Lu4Hf3O12 (P-1) | ML-r²SCAN shifted to the HSE06 gap | Abbe number 51.9
RbPaTeO6 (Amm2) | ML-r²SCAN shifted to the HSE06 gap | Abbe number 34.1
Cs2GeI2Br2 (I4/mmm) | ML-r²SCAN+rVV10 shifted to the HSE06 gap | Abbe number 7.1
Ga(SH)S (Pna21) | ML-r²SCAN+rVV10 shifted to the HSE06 gap | Abbe number 20.7